monolayer antimonene on Pb(100) | ML-r2SCAN+rVV10 | unrelaxed work of separation W_sep: 0.38 J m⁻²
monolayer SnSe2 on ZrN(100) | ML-r2SCAN+rVV10 | unrelaxed work of separation W_sep: 2.42 J m⁻²
In (001)/1L PbI2 contact | ML-r2SCAN+rVV10 | unrelaxed work of separation W_sep: 0.24 J m⁻²
ZrN (100)/1L MoSi2N4 contact | ML-r2SCAN+rVV10 | unrelaxed work of separation W_sep: 0.74 J m⁻²
monolayer ZrS3 on Mg(0001) | ML-r2SCAN+rVV10 | unrelaxed work of separation W_sep: 2.63 J m⁻²
Ru (10-10)/1L phosphorene contact | ML-r2SCAN+rVV10 | unrelaxed work of separation W_sep: 5.21 J m⁻²
monolayer ZrS2 on ZrSiS | ML-r2SCAN+rVV10 | unrelaxed work of separation W_sep: 0.27 J m⁻²
monolayer GeSe on Bi(0001) | ML-r2SCAN+rVV10 | unrelaxed work of separation W_sep: 0.40 J m⁻²
TiS2/1L PdSe2 contact | ML-r2SCAN+rVV10 | unrelaxed work of separation W_sep: 0.28 J m⁻²
Ca2N/1L WS2 contact | ML-r2SCAN+rVV10 | unrelaxed work of separation W_sep: 1.41 J m⁻²
Tl (0001)/1L PtSe2 contact | ML-r2SCAN+rVV10 | unrelaxed work of separation W_sep: 0.59 J m⁻²
monolayer arsenene on HfSiS | ML-r2SCAN+rVV10 | unrelaxed work of separation W_sep: 0.27 J m⁻²
In (001)/1L PtSe2 contact | ML-r2SCAN+rVV10 | unrelaxed work of separation W_sep: 0.51 J m⁻²
As (01-12)/1L ZrS2 contact | ML-r2SCAN+rVV10 | unrelaxed work of separation W_sep: 0.36 J m⁻²
Au (111)/1L α-In2Se3 (octahedral In down) contact | ML-r2SCAN+rVV10 | unrelaxed work of separation W_sep: 0.72 J m⁻²
monolayer ZrSe2 on Ir(111) | ML-r2SCAN+rVV10 | unrelaxed work of separation W_sep: 1.40 J m⁻²
Mo (111)/1L PtTe2 contact | ML-r2SCAN+rVV10 | unrelaxed work of separation W_sep: 2.62 J m⁻²
monolayer PtTe2 on RuAl(110) | ML-r2SCAN+rVV10 | unrelaxed work of separation W_sep: 1.86 J m⁻²
W (100)/1L PdS2 contact | ML-r2SCAN+rVV10 | unrelaxed work of separation W_sep: 6.25 J m⁻²
Sn (101)/1L Bi2Te3 contact | ML-r2SCAN+rVV10 | unrelaxed work of separation W_sep: 0.41 J m⁻²
NbS2/1L BiOBr contact | ML-r2SCAN+rVV10 | unrelaxed work of separation W_sep: 0.23 J m⁻²
monolayer arsenene on Pd(110) | ML-r2SCAN+rVV10 | unrelaxed work of separation W_sep: 2.64 J m⁻²
WSi2 (110)/1L GaSe contact | ML-r2SCAN+rVV10 | unrelaxed work of separation W_sep: 0.61 J m⁻²
VN (100)/1L WSi2N4 contact | ML-r2SCAN+rVV10 | unrelaxed work of separation W_sep: 0.43 J m⁻²
Cu (111)/1L SnSe contact | ML-r2SCAN+rVV10 | unrelaxed work of separation W_sep: 1.11 J m⁻²
monolayer PtS2 on Ir(111) | ML-r2SCAN+rVV10 | unrelaxed work of separation W_sep: 1.78 J m⁻²
monolayer α-In2Se3 (octahedral In down) on HfN(100) | ML-r2SCAN+rVV10 | unrelaxed work of separation W_sep: 2.49 J m⁻²
Ag (100)/1L MoSe2 contact | ML-r2SCAN+rVV10 | unrelaxed work of separation W_sep: 0.75 J m⁻²
TaN (110)/1L Bi2Te3 contact | ML-r2SCAN+rVV10 | unrelaxed work of separation W_sep: 2.73 J m⁻²
HfSiS/1L MoSSe (Se side down) contact | ML-r2SCAN+rVV10 | unrelaxed work of separation W_sep: 0.30 J m⁻²
Ti (10-11)/1L antimonene contact | ML-r2SCAN+rVV10 | unrelaxed work of separation W_sep: 3.66 J m⁻²
CoSi2 (111)/1L HfSe2 contact | ML-r2SCAN+rVV10 | unrelaxed work of separation W_sep: 0.53 J m⁻²